ML estimates for possibly hypothetical materials (not calculations):

With ML-r²SCAN, we obtain for Ba$_{4}$B$_{8}$TeO$_{19}$ (Cc, no. 9) (300 K) a tunnelling percent of conductivity of 24.

Calculations on CdGaAsSe (R3m, no. 160) (300 K) with ML-r²SCAN yield a tunnelling percent of conductivity of 1.

With ML-r²SCAN, we obtain for MgTaO$_{3}$ (Pbca, no. 61) (300 K) a tunnelling percent of conductivity of 7.

Calculations on SrAlInSnO$_{6}$ (P4bm, no. 100) (300 K) with ML-r2SCAN+U yield a tunnelling percent of conductivity of 12.

With ML-r²SCAN, we obtain for SmBi2O4Br (P4/mmm) (at 300 K) a tunnelling percent of conductivity of 3.

Calculations on AsScS$_{2}$ (P1, no. 1) (300 K) with ML-r2SCAN+rVV10 yield a tunnelling percent of conductivity of 6.

Calculations on Ba$_{6}$Mn$_{2}$Si$_{6}$PtO$_{21}$ (Pc, no. 7) (300 K) with ML-r²SCAN yield a tunnelling percent of conductivity of 30.

Calculations on Pb$_{2}$(AsO$_{3}$)F (P6$_{3}$/m, no. 176) (300 K) with ML-r²SCAN yield a tunnelling percent of conductivity of 41.

With ML-r2SCAN+U, we obtain for ordered YSi$_{0.5}$Ge$_{0.5}$BO$_{5}$ (P$\bar{1}$, no. 2) (300 K) a tunnelling percent of conductivity of 8.

With ML-r²SCAN, we obtain for La$_{3}$Pr$_{21}$Gd$_{8}$O$_{48}$ (P2/m, no. 10) (300 K) a tunnelling percent of conductivity of 13.

Calculations on lithium selenogallate (I$\bar{4}$2d, no. 122) (300 K) with ML-r²SCAN yield a tunnelling percent of conductivity of 1.

With ML-r²SCAN, we obtain for CuTi$_{2}$O$_{5}$ (C2/c, no. 15) (300 K) a tunnelling percent of conductivity of 14.

Calculations on Sr2MgWO6 (P21/c) (at 300 K) with ML-r²SCAN yield a tunnelling percent of conductivity of 17.

Calculations on Sr$_{3}$Ta$_{6}$Sn$_{4}$O$_{26}$ (P1, no. 1) (300 K) with ML-r²SCAN yield a tunnelling percent of conductivity of 27.

With ML-r2SCAN+U, we obtain for LaCo$_{3}$Bi$_{4}$O$_{12}$ (Cc, no. 9) (300 K) a tunnelling percent of conductivity of 32.

With ML-r²SCAN, we obtain for C$_{9}$H$_{5}$N$_{3}$S (P$\bar{1}$, no. 2) (300 K) a tunnelling percent of conductivity of 13.

Calculations on Sr2LaSm3InSb3O14 (P-4) (at 300 K) with ML-r²SCAN yield a tunnelling percent of conductivity of 30.

Calculations on AmPS$_{4}$ (I4$_{1}$/acd, no. 142) (300 K) with ML-r²SCAN yield a tunnelling percent of conductivity of 9.

With ML-r²SCAN, we obtain for Nd2Sc2Br3N2Cl3 (P1) (at 300 K) a tunnelling percent of conductivity of 13.

Calculations on KBaBO3 (C2/m) (at 300 K) with ML-r²SCAN yield a tunnelling percent of conductivity of 22.

Calculations on Ra$_{4}$HfAs$_{4}$ (P4$_{2}$/nmc, no. 137) (300 K) with ML-r2SCAN+rVV10 yield a tunnelling percent of conductivity of 10.

Calculations on Ba2MnGeTe2S2 (C2) (at 300 K) with ML-r²SCAN yield a tunnelling percent of conductivity of 9.

With ML-r2SCAN+U, we obtain for LiMgCrF$_{6}$ (P$\bar{3}$1c, no. 163) (300 K) a tunnelling percent of conductivity of 10.

With ML-r²SCAN, we obtain for ordered Ge$_{0.125}$Si$_{0.875}$ (P$\bar{4}$3m, no. 215) (300 K) a tunnelling percent of conductivity of 0.